ML estimates for real and hypothetical materials (not first-principles results)

ML-r2SCAN with HSE06's shift run on a-Ag-S-Te-Si (15 at.% S, 10 at.% Te and 5 at.% Si, balance Ag) (remark: a learned potential made the glass; this method failed a lab check) finished: predicted optical band gap (Tauc) = 1.42 eV